Estimates for ideal, clean interfaces

compound & functional & remark & interfacial work of separation [J/m2] \\
\hline
film of CuPd(110) on Mo2C(111) & ML-predicted r2SCAN+rVV10 & this method has passed no lab check, and failed one on pairs that react & 3.5 \\
tetragonal CoPt(001)/TiO2(110) [P42/mnm] & ML-predicted r2SCAN+rVV10 & this method failed a lab check: work of separation & 1.5 \\
Cmcm TaB(010) on Pmn21 AgCd2GaS4(010) & ML-predicted r2SCAN+rVV10 & this method failed a lab check: work of separation & 2.5 \\
Fm-3m Al(111) on I4/mcm Mo5Ge3(101) & ML-predicted r2SCAN+rVV10 & - & 3 \\
film of CuAu(101) on Mg-ended KMgF3(001) & ML-predicted r2SCAN+rVV10 & this method failed a lab check: a work of adhesion's change between two substrates & 0.5 \\
film of Pd(111) on B-ended ScB2(11−21) & ML-predicted r2SCAN+rVV10 & this method has passed no lab check, and failed one on pairs that react & 4.6 \\
tetragonal Mo2N(100)/tetragonal Cr5B3(112) & ML-predicted r2SCAN+rVV10 & - & 4.3 \\
cubic Al(110)/cubic Y2C3(100) & ML-predicted r2SCAN+rVV10 & - & 1.9 \\
cubic NiSi2(110)/cubic ScAuSn(110) & ML-predicted r2SCAN+rVV10 & this method failed a lab check: work of separation & 2.1 \\
cubic YNiSb(100)/tetragonal MgH2(100) & ML-predicted r2SCAN+rVV10 & - & 1.2 \\
hexagonal BaAl2O4(0001)/trigonal Mg4Nb2O9(0001) & ML-predicted r2SCAN+rVV10 & - & 3 \\
cubic V3Sn(100)/orthorhombic NiSi(001) & ML-predicted r2SCAN+rVV10 & - & 3.7 \\
monoclinic Co2Al9(001)/tetragonal Ni3P(100) & ML-predicted r2SCAN+rVV10 & - & 3.5 \\
monoclinic NbTe2(20-1)/rhombohedral ZnPdF6(01-12) & ML-predicted r2SCAN+rVV10 & this method failed a lab check: work of separation & 0.5 \\
cubic PrB6(111)/tetragonal Ta5Ge3(101) & ML-predicted r2SCAN+rVV10 & - & 3 \\
hexagonal MnAs(10-10)/tetragonal BaHBr(001) & ML-predicted r2SCAN+rVV10 & this method failed a lab check: work of separation & 0.2 \\